# Neural-network predictions (not simulated directly)

When CaPt3ZnSi (P-6m2) is calculated with ML-r²SCAN, the interband contribution to ε$_2$ at 1.25 eV is 26.1.

We ran ML-r²SCAN on Dy$_3$Pd$_2$Ga$_9$ (No. 71) and found that its interband contribution to ε$_2$ at 1.25 eV is 35.1.

We ran ML-r²SCAN on Ru$_5$Ir$_4$As$_4$ (No. 160) and found that its interband contribution to ε$_2$ at 1.25 eV is 30.5.

When Zr$_7$Co$_2$Au$_2$ (No. 44) is calculated with ML-r²SCAN, the interband contribution to ε$_2$ at 1.25 eV is 35.0.

We ran ML-r²SCAN on VPt3Ni4 (I4/mmm) and found that its interband contribution to ε$_2$ at 1.25 eV is 65.

When Sc5Cr7As7S4N (P-42m) is calculated with ML-r²SCAN, the interband contribution to ε$_2$ at 1.25 eV is 12.4.

When Ca2Zr2BiSb (P4mm) is calculated with ML-r²SCAN+rVV10, the interband contribution to ε$_2$ at 1.25 eV is 12.3.

When ordered YTe$_{0.25}$Se$_{0.75}$ (No. 221) is calculated with ML-r²SCAN+rVV10, the interband contribution to ε$_2$ at 1.25 eV is 1.97.